ML-r2SCAN predicts that melt-quenched amorphous Si$_{0.92}$Sc$_{0.08}$O$_{1.193}$N$_{0.511}$ (remark: a learned potential made the glass) has a ΔE$_{form}$ of -2.31 eV/atom.
ML-r²SCAN+D3 predicts that melt-quenched amorphous Ga$_{7}$As$_{52}$S$_{41}$ (remark: a learned potential made the glass) has a ΔE$_{form}$ of -0.10 eV/atom.
ML-r²SCAN+D3 predicts that melt-quenched amorphous Si$_{11}$As$_{22}$S$_{67}$ (remark: a learned potential made the glass) has a ΔE$_{form}$ of -0.24 eV/atom.
ML-r²SCAN+D3 gives melt-quenched amorphous Ge$_{3}$Sb$_{13}$Se$_{61}$S$_{23}$ (remark: a learned potential made the glass) a ΔE$_{form}$ of 0.00 eV/atom.
ML-r2SCAN gives melt-quenched amorphous (MgO)$_{0.72}$(SiO$_{2}$)$_{0.28}$ (remark: a learned potential made the glass) a ΔE$_{form}$ of -2.90 eV/atom.
ML-r2SCAN predicts that melt-quenched amorphous Ge$_{0.67}$La$_{0.31}$Mg$_{0.02}$O$_{1.26}$N$_{0.376}$ (remark: a learned potential made the glass) has a ΔE$_{form}$ of -2.21 eV/atom.
ML-r2SCAN gives amorphous Si74Ta26 oxynitride with 20% N (remark: a learned potential made the glass) a ΔE$_{form}$ of -2.46 eV/atom.
ML-r²SCAN+D3 predicts that amorphous Ge33Si17Se28S22 (remark: a learned potential made the glass) has a ΔE$_{form}$ of -0.22 eV/atom.
ML-r2SCAN predicts that melt-quenched amorphous (La$_{2}$O$_{3}$)$_{0.263}$(SiO$_{2}$)$_{0.453}$(Al$_{2}$O$_{3}$)$_{0.197}$(SrO)$_{0.088}$ (remark: a learned potential made the glass) has a ΔE$_{form}$ of -3.34 eV/atom.
ML-r²SCAN+D3 predicts that amorphous As22Sb7Te63Ga8 (remark: a learned potential made the glass) has a ΔE$_{form}$ of 0.01 eV/atom.
ML-r²SCAN+D3 predicts that melt-quenched amorphous Ge$_{32}$Si$_{12}$Sb$_{5}$Se$_{51}$ (remark: a learned potential made the glass) has a ΔE$_{form}$ of -0.17 eV/atom.
ML-r2SCAN predicts that melt-quenched amorphous (SiO$_{2}$)$_{0.701}$(Ta$_{2}$O$_{5}$)$_{0.247}$(Al$_{2}$O$_{3}$)$_{0.052}$ (remark: a learned potential made the glass) has a ΔE$_{form}$ of -2.94 eV/atom.
ML-r2SCAN predicts that melt-quenched amorphous (SiO$_{2}$)$_{0.482}$(Ta$_{2}$O$_{5}$)$_{0.205}$(SrO)$_{0.313}$ (remark: a learned potential made the glass) has a ΔE$_{form}$ of -3.07 eV/atom.
ML-r2SCAN predicts that melt-quenched amorphous (Ta$_{2}$O$_{5}$)$_{0.299}$(SrO)$_{0.403}$(TiO$_{2}$)$_{0.221}$(SiO$_{2}$)$_{0.078}$ (remark: a learned potential made the glass) has a ΔE$_{form}$ of -3.09 eV/atom.
ML-r2SCAN gives melt-quenched amorphous Si$_{0.5}$Y$_{0.39}$Ti$_{0.11}$O$_{1.268}$N$_{0.358}$ (remark: a learned potential made the glass) a ΔE$_{form}$ of -2.85 eV/atom.
ML-r2SCAN predicts that amorphous Si55Mg34Y11 oxynitride with 20% N (remark: a learned potential made the glass) has a ΔE$_{form}$ of -2.62 eV/atom.